# ML estimates for real and hypothetical materials (not calculations)

We ran ML-r2SCAN+rVV10 on triclinic Cl8 Cs1 H2 I1 (space group No. 2) and found that its estimated bandgap energy is 2.38 eV.
When BaTb2Rh3Ir3 (space group P-3m1) is calculated with ML-DFT (r2SCAN) (remark: 4f levels left out), the estimated bandgap energy is 0.00 eV.
We ran ML-r2SCAN+rVV10 on orthorhombic Al2 Ga1 Sb3 (space group No. 44) and found that its estimated bandgap energy is 1.14 eV.
We ran ML-r2SCAN+rVV10 on hexagonal Ce7 Sb1 Si4 Te7 (space group No. 187) and found that its estimated bandgap energy is 0.00 eV.
When orthorhombic Al1 Ba6 Ga5 (space group No. 65) is calculated with ML-DFT (r2SCAN), the estimated bandgap energy is 0.00 eV.
We ran ML-optB86b-vdW on GeSe (space group Cmc21) and found that its estimated bandgap energy is 0.56 eV.
When Rh2In2Sn (space group Pmma) is calculated with ML-DFT (r2SCAN), the estimated bandgap energy is 0.00 eV.
We ran ML-DFT (r2SCAN) on monoclinic Ag1 As1 S4 Sr2 Y2 (space group No. 15) and found that its estimated bandgap energy is 0.67 eV.